Estimated by a model fitted to DFT

According to ML-estimated HSE06, Bi substituting Si and migrating via a Si vacancy carrying total charge +2 in SiC (P63mc) (4H) has a migration energy of 6.81 eV.
At the surrogate HSE06 level, Hf in place of one Ga atom next to a vacant Ga site in wurtzite GaN (remark: shallow levels aren't counted) shows a transition level above valence band (0/-1) of 1.38 eV.
At the ML-HSE06 level, C on the N sublattice with an extra N atom between lattice sites as its nearest neighbour in wurtzite AlN (P63mc) shows a binding energy (positive if they attract) (C_N(+1) + N_i(+3) → C_N–N_i(+4)) of 3.15 eV.
At the ML-predicted HSE06 level, Cd on the Zn site beside substitutional Al on the Zn sublattice in wurtzite ZnO shows an energy released by the reaction Al_Zn(+1) + Cd_Zn(0) → Al_Zn–Cd_Zn(+1) of 0.09 eV.
At the ML-predicted HSE06 level, a complex of Sn on the Hf sublattice and interstitial Co at nearest-neighbour separation in monoclinic HfO2 shows a Fermi-level-dependent binding energy at mid-gap of 0.14 eV.
At the estimated HSE06 level, H on Si's site next to N on Si's site in SiGe, ordered as zinc blende (the real alloy is random) (remark: shallow levels aren't counted) shows an energy of the 0/-1 transition above the valence band top of 0.2 eV.
According to ML-HSE06, Li on Al's site next to Y on Al's site in alpha-Al2O3 (R-3c) has a binding energy (attraction positive) for Li_Al(-2) + Y_Al(0) → Li_Al–Y_Al(-2) of 0.24 eV.
At the ML-HSE06 level, substitutional Zn on the C site as a nearest neighbour of N occupying one C site in diamond shows a reaction energy gain for N_C(+1) + Zn_C(-1) → N_C–Zn_C(0) of 3.6 eV.
According to estimated HSE06, the first-neighbour pair formed by the O_i defect and Ga substituting for Zr in HfZrO4 (Pc) (an ordered alloy) has an energy gain upon Ga_Zr(-1) + O_i(-2) → Ga_Zr–O_i(-3) of 0.13 eV.
At the ML-predicted HSE06 level, the Nb-on-Ga substitution and Cl at a site normally held by O side by side in beta-Ga2O3 shows a binding energy of the pair in charge state +3 of -1 eV.
According to ML-estimated HSE06, Ca on the Si site paired with a Si interstitial in Si2N2O (Cmc21) (remark: shallow levels aren't counted) has a transition level above valence band (-1/-2) of 5.06 eV.
At the ML-estimated HSE06 level, a nearest-neighbor pair of the Y vacancy and Sn at an Y site in bixbyite Y2O3 shows a complex binding energy, Sn_Y(+1) + v_Y(+1) → Sn_Y–v_Y(+2) of 0.52 eV.
According to estimated HSE06, the first-neighbour pair formed by a single Cr interstitial and interstitial Cu in diamond cubic Si has a neutral-state association energy of 0.66 eV.
According to surrogate HSE06, a N atom occupying a Te site paired with a Sb_Zn substitution in ZnTe (F-43m) (remark: shallow levels aren't counted) has a transition level above valence band (0/-1) of 1.73 eV.
At the surrogate r2SCAN level, vacancy-assisted C on O sites (with V_O) in the +2 charge state in garnet Y3Al5O12 shows a long-range migration barrier of 1.77 eV.
According to ML-HSE06, Fe on Be's site next to interstitial Cl in wurtzite BeO (P63mc) (remark: shallow levels aren't counted) has a -1/-2 ionization level above the VBM of 8.23 eV.
At the ML-HSE06 level, Al on the Si sublattice and Ca occupying one Si site side by side in quartz (SiO2) (P3221) shows a stabilization energy of the pair in Al_Si(-1) + Ca_Si(0) → Al_Si–Ca_Si(-1) of 0.98 eV.
According to estimated HSE06, the Mo_W-Sr_W complex in 2H-WS2 (P63/mmc) has a complex binding energy, Mo_W(0) + Sr_W(0) → Mo_W–Sr_W(0) of 0.08 eV.
According to ML-estimated HSE06, substitutional Sn on the La site as a nearest neighbour of the Ag_La substitutional defect in rhombohedral LaAlO3 (remark: shallow levels aren't counted) has a E_C − ε(-1/-3) of 1.27 eV.
According to surrogate HSE06, Ag on In's site next to interstitial Mn in InGaZnO4 (P2/m) (an ordered alloy) has a binding energy (positive if they attract) (between neutral defects) of 5.15 eV.